Machine-learning estimates, not calculations

| Crystal | Symmetry | Case | Method | Remark | Result |
|---|---|---|---|---|---|
| tetragonal zirconium oxide | - | vacancy-mediated N diffusion on the O sublattice, -1 charge state | ML-predicted r2SCAN | - | migration barrier 2.45 eV |
| diamond-cubic silicon | - | vacancy-mediated Zn diffusion on the Si sublattice, neutral | estimated HSE06 | - | migration barrier 1.45 eV |
| anatase titania | I41/amd | Ca–In defect pair (Ca_Ti–In_Ti) | ML-HSE06 | shallow levels aren't counted | trap level Et − Ev (0/−1) 0.92 eV |
| CuAu-I ordered InGaAs2 | - | Ba–Ge defect pair (Ba_In–Ge_In), alloy with ordered site occupancy | surrogate HSE06 | - | pairing energy for Fermi level at the valence band maximum (> 0 is attractive) 0.37 eV |
| β-gallia | C2/m | La–K defect pair (La_Ga–K_i) | ML-HSE06 | - | pairing energy for neutral defects (> 0 is attractive) 0.13 eV |
| diamond-cubic germanium | Fd-3m | B–Cu defect pair (B_Ge–Cu_i) | ML-estimated HSE06 | - | pairing energy for neutral defects (> 0 is attractive) 1.13 eV |
| h-boron nitride | - | As–Ga defect pair (As_N–Ga_B) | ML-HSE06 | - | pairing energy for Fermi level in the middle of the gap (> 0 is attractive) 0.33 eV |
| bcc molybdenum | - | vacancy-mediated Bi diffusion on the Mo sublattice | surrogate r2SCAN | - | migration barrier 1.78 eV |